Estimated by a model fitted to DFT

bcc V (100) on an orthorhombic PtGe (011) substrate
functional: ML-predicted r2SCAN+rVV10
separation work: 3.4 J/m²

hexagonal V$_{2}$AlC (0001) on a hexagonal ScB$_{2}$ (0001) substrate
functional: ML-predicted r2SCAN+rVV10
separation work: 6.9 J/m²

orthorhombic RuB$_{2}$ (110) on a cementite-type Cr$_{3}$C (011) substrate
functional: ML-predicted r2SCAN+rVV10
separation work: 5.1 J/m²

film of Hf (0001) on NaF (110)
functional: ML-predicted r2SCAN+rVV10
remark: this method failed a lab check: a work of adhesion's change between two substrates
ideal work of separation (W$_{sep}$): 0.9 J/m²

cubic Nb$_{3}$Al$_{2}$C (110) on a cubic LaMg (110) substrate
functional: ML-predicted r2SCAN+rVV10
separation work: 2.7 J/m²

hexagonal SrPd$_{5}$ (10$\bar{1}$0) on a tetragonal TiSb$_{2}$ (101) substrate
functional: ML-predicted r2SCAN+rVV10
separation work: 3 J/m²

rhombohedral RbLaS₂(0001) with an orthorhombic Ag₅SbS₄(110) overlayer
functional: ML-predicted r2SCAN+rVV10
separation work: 0.3 J/m²

SiO$_{2}$ (100) (I$\bar{4}$2d) on a rock-salt KI (100) substrate
functional: ML-predicted r2SCAN+rVV10
separation work: 0.8 J/m²

Os(0001) on VN(110) (rock salt structure)
functional: ML-predicted r2SCAN+rVV10
remark: this method has passed no lab check, and failed one on pairs that react
ideal work of separation (W$_{sep}$): 3.9 J/m²

cubic Ti$_{2}$C (111) on a 4H-CdBr$_{2}$ (0001) substrate
functional: ML-predicted r2SCAN+rVV10
remark: this method failed a lab check: work of separation
separation work: 2 J/m²

hexagonal PdTe (10$\bar{1}$0) on an orthorhombic BaSiO$_{3}$ (001) substrate
functional: ML-predicted r2SCAN+rVV10
remark: this method failed a lab check: work of separation
separation work: 0.3 J/m²

film of Al$_{3}$Sc (111) on WO$_{3}$ ($\bar{1}$01)
functional: ML-predicted r2SCAN+rVV10
remark: this method failed a lab check: a work of adhesion's change between two substrates
ideal work of separation (W$_{sep}$): 1.4 J/m²

Pm-3m TmAu(110) on I-43d Sc4C3(110)
functional: ML-predicted r2SCAN+rVV10
remark: this method failed a lab check: work of separation
separation work: 2.2 J/m²

film of Ir (001) on SnO2-terminated BaSnO$_{3}$ (001)
functional: ML-predicted r2SCAN+rVV10
remark: this method failed a lab check: a work of adhesion's change between two substrates
ideal work of separation (W$_{sep}$): 2.4 J/m²

rock-salt PaAs (100) on a cubic TiC (100) substrate
functional: ML-predicted r2SCAN+rVV10
separation work: 1.7 J/m²

cubic SrPd$_{2}$ (111) on a trigonal MgBr$_{2}$ (0001) substrate
functional: ML-predicted r2SCAN+rVV10
remark: this method failed a lab check: work of separation
separation work: 0.5 J/m²